Machine-learning estimates, not calculations

Si-I, Cu–Te complex (Cu<sub>i</sub>–Te<sub>Si</sub>) / surrogate HSE06 / pairing energy (energy cost of separating the pair) for Te<sub>Si</sub><sup>0</sup> + Cu<sub>i</sub><sup>+</sup> ⇌ (Te<sub>Si</sub>-Cu<sub>i</sub>)<sup>+</sup>: 0.59 eV